Approximate values: calculated results with some random noise added.

The approximate DFT (r2SCAN) result for the solute segregation energy at the strongest trapping site of Ta alloyed with Zn (T = 800 K) is about -1.33 eV.
The solute segregation energy at the strongest trapping site that approximate DFT (r2SCAN) assigns to Ni in Mo at 550 K is about -1.74 eV.
For Ru alloyed with Ni (T = 700 K), we find the approximate DFT (r2SCAN) solute segregation energy at the strongest trapping site to be about -0.5 eV.
Density functional theory with approximate DFT (r2SCAN) puts the solute segregation energy at the strongest trapping site for Cu alloyed with Ni (T = 400 K) at -0.07 eV.
The value we adopt for the approximate DFT (r2SCAN) solute segregation energy at the strongest trapping site of Ni alloyed with Ir (T = 900 K) is about -0.61 eV.
The approximate DFT (r2SCAN) result for the solute segregation energy at the strongest trapping site of Ru alloyed with Se (T = 550 K) is -1.46 eV.
